MgZnS2 [Pnma] by ML-r2SCAN+rVV10 -> energy separation between the two highest valence bands 0.001 eV
bismuth sulfide [R$\bar{3}$c, No. 167], point defect S$_\text{i}$, at the allowed chemical potentials that minimize its formation energy by ML-r2SCAN+rVV10 with HSE06 band edges (remark: further charges may be stable) -> formation energy at the VBM for charge state +1 0.60 eV
WMnCu2 [P63/mmc] by ML-r2SCAN meta-GGA -> highest spin moment in any atom-centred sphere 3.30 μ_B
Ba$_{4}$MgMo$_{3}$O$_{12}$ [Im$\bar{3}$m, No. 229] by ML-r2SCAN meta-GGA -> reflectivity at 650 nm 13.3 %
ZrMn$_{6}$MgSr$_{5}$ [P$\bar{6}$m2, No. 187] by ML-r2SCAN meta-GGA -> electronic density of states at the Fermi level N(E$_{F}$) 0.681 per eV per atom
silver tetrafluoroaurate [Immm, No. 71] by ML-r2SCAN meta-GGA -> Young's modulus of elasticity 35.7 GPa
Ti$_{2}$NbTl [Cmcm, No. 63] by ML-r2SCAN meta-GGA -> ε$_{2}$ at 633 nm 24.9
CaYAgTe2S [Cmcm], at 300 K by ML-r2SCAN meta-GGA -> 100 × κ$_{C}$/(κ$_{P}$ + κ$_{C}$) 13.0
La2InZn3Al4 [P-4m2] by ML-r2SCAN meta-GGA -> electronic density of states at the Fermi level N(E$_{F}$) 0.241 per eV per atom
MnCu$_{2}$MoPdPtS$_{8}$ [Imma, No. 74] by ML-r2SCAN meta-GGA -> minimum plasma frequency 1.20 eV
Te$_{5}$ON$_{3}$ [P2/m, No. 10] by ML-DFT (PBEsol) -> Young's modulus of elasticity 26.9 GPa
Fe6Pt2C [P-3m1] by ML-r2SCAN meta-GGA -> unsigned degree of spin polarisation at E$_{F}$ 55.7 %
Dy$_{2}$ZnGe$_{2}$ [P4/mbm, No. 127] by ML-r2SCAN meta-GGA -> visible light transmittance of a 10 nm film 21.2 %
Y$_{9}$Zn$_{6}$Fe$_{20}$Co$_{3}$Cu$_{2}$ [P$\bar{3}$m1, No. 164] by ML-r2SCAN meta-GGA -> current spin polarisation P 58 %
Li$_{2}$SrP$_{4}$O$_{12}$ [P4/nbm, No. 125] by ML-r2SCAN meta-GGA -> vibrational free energy F$_{vib}$ at T = 600 K 6 meV per atom
KCoF$_{4}$ [P2$_{1}$/c, No. 14] by ML-r2SCAN+U and HSE06 -> reflectance R (hν < E$_{g}$) 0.0431
Na5AgGe2S7 [C2/c], Ag vacancy, in the growth that favours it most by ML-r2SCAN with HSE06 band edges (remark: further charges may be stable) -> formation energy at the VBM for charge state +1 0.76 eV
Co$_{5}$ZnIn$_{4}$ [P4/mmm, No. 123] by ML-r2SCAN meta-GGA -> lowest-energy plasmon 13.6 eV
BaSn$_{2}$P$_{2}$ [P6$_{3}$/mmc, No. 194], point defect Va$_\text{P}$, at the allowed chemical potentials that minimize its formation energy by ML-r2SCAN with HSE06 band edges (remark: further charges may be stable) -> formation energy at the VBM for charge state +1 1.28 eV
AcAlWO6 [P-31c] by ML-r2SCAN shifted to the HSE06 gap -> ideal PCE at 0.5 μm absorber thickness (direct transitions only) 0.0 %
Cd$_{2}$Mo$_{2}$P$_{3}$Se$_{2}$ [R3m, No. 160] by ML-r2SCAN+D4 -> Young's modulus of elasticity 100 GPa
Sr$_{2}$HgO$_{2}$Cl$_{2}$ [C2/m, No. 12] by ML-r2SCAN shifted to the HSE06 gap+SOC -> real part of the complex refractive index at 589 nm 1.88
Tl$_{2}$PuO$_{2}$F$_{4}$ [C2/m, No. 12] by ML-r2SCAN+rVV10 shifted to the HSE06 gap -> optical absorption coefficient for vertical transitions at a wavelength of 589 nm 0.0 per μm
BaUHfS$_{6}$ [P$\bar{3}$1c, No. 163] by ML-r2SCAN+rVV10 -> volume 28.1 A^3/atom